ML estimates for possibly hypothetical materials (not first-principles results)

compound  method  interface energy per unit area [J m-2]
NbNi3 on GaN(000-1)  ML-r2SCAN meta-GGA  1.93
Ti3Pt5 on GaN(10-10)  ML-r2SCAN meta-GGA  1.07